Compound & Symmetry & Method & Remark & Result \\
\hline
a-Si-Al-Ti-P-O (cation ratio Si:Al:Ti:P = 43:24:18:15) & - & ML-r2SCAN+rVV10 & a learned potential made the glass & mean coordination of the cations 4.19 \\
TaNi₆Cu & P4/mmm & ML-r2SCAN & - & longitudinal sound speed 5.64 km/s \\
Ba₃Rh₈B₆ & Fmmm & ML-r2SCAN & - & absorption of a small sphere in water (400 to 700 nm) 15.8 μm²/μm³ \\
Pt₇Al & Fm3̄m & ML-r2SCAN & probably metallic, and in good metals electrons carry most of the heat & minimum lattice thermal conductivity 0.741 W/(m K) \\
ErCrIn₃GaO₉ & Pnma & ML-r2SCAN+U and HSE06 & - & ionic permittivity 11.0 \\
FePdB2 & P21/m & ML-r2SCAN & - & elastic constant (C11) 341 GPa \\
TiTaZn₂ & P4/mmm & ML-r2SCAN & - & mean interband ε2 from 800 to 2500 nm 28.1 \\
K₃Rb₆Sr₄Zn₂Bi₇ & P1 & ML-r2SCAN with spin–orbit coupling & - & valence spin splitting 11.13 meV \\